Neural-network predictions for materials that may not exist (not calculations):

When a-In46Te54 is calculated with ML-r2SCAN with HSE06's shift (remark: a learned potential made the glass; this method failed a lab check), the predicted Tauc band gap is 0.81 eV. When amorphous Te78Bi14Si8 oxide is calculated with ML-r2SCAN with HSE06's shift (remark: a learned potential made the glass; this method failed a lab check), the predicted Tauc band gap is 3.63 eV. When a-Si13Se33Te54 is calculated with ML-r2SCAN with HSE06's shift (remark: a learned potential made the glass; this method failed a lab check), the predicted Tauc band gap is 0.81 eV. We ran ML-r2SCAN with HSE06's shift on a-Ge14Te75Se11 (remark: a learned potential made the glass; this method failed a lab check) and found that its predicted Tauc band gap is 0.66 eV. When amorphous 58.1ZrO2–30.2TiO2–11.7Bi2O3 (mol%) is calculated with ML-r2SCAN with HSE06's shift (remark: a learned potential made the glass; this method failed a lab check), the predicted Tauc band gap is 3.97 eV. When a-Hf0.46Zr0.34Ba0.2O0.79N0.673 is calculated with ML-r2SCAN with HSE06's shift (remark: a learned potential made the glass; this method failed a lab check), the predicted Tauc band gap is 3.17 eV. We ran ML-r2SCAN with HSE06's shift on amorphous 69.9SiO2–20.8TiO2–7.1Bi2O3–2.2La2O3 (mol%) (remark: a learned potential made the glass; this method failed a lab check) and found that its predicted Tauc band gap is 4.49 eV. When amorphous La71Fe29 oxide is calculated with ML-r2SCAN with HSE06's shift (remark: a learned potential made the glass; this method failed a lab check), the predicted Tauc band gap is 4.39 eV. When amorphous 22.6Ta2O5–23.4Y2O3–29.2HfO2–24.8SiO2 (mol%) is calculated with ML-r2SCAN with HSE06's shift (remark: a learned potential made the glass; this method failed a lab check), the predicted Tauc band gap is 5.11 eV. When amorphous 76MgO–24PbO (mol%) is calculated with ML-r2SCAN with HSE06's shift (remark: a learned potential made the glass; this method failed a lab check), the predicted Tauc band gap is 3.13 eV. When a-Sb7Ge93 is calculated with ML-r2SCAN with HSE06's shift (remark: a learned potential made the glass; this method failed a lab check), the predicted Tauc band gap is 0.40 eV. When a-Ge23Se59Te18 is calculated with ML-r2SCAN with HSE06's shift (remark: a learned potential made the glass; this method failed a lab check), the predicted Tauc band gap is 1.35 eV. We ran ML-r2SCAN with HSE06's shift on amorphous 78.8HfO2–14.5La2O3–6.7Ta2O5 (mol%) (remark: a learned potential made the glass; this method failed a lab check) and found that its predicted Tauc band gap is 5.23 eV. When amorphous 87HfO2–13TeO2 (mol%) is calculated with ML-r2SCAN with HSE06's shift (remark: a learned potential made the glass; this method failed a lab check), the predicted Tauc band gap is 4.46 eV. When a-Sb45S31Se24 is calculated with ML-r2SCAN with HSE06's shift (remark: a learned potential made the glass; this method failed a lab check), the predicted Tauc band gap is 1.34 eV. We ran ML-r2SCAN with HSE06's shift on a-Ga21As8Si7Te64 (remark: a learned potential made the glass; this method failed a lab check) and found that its predicted Tauc band gap is 0.84 eV.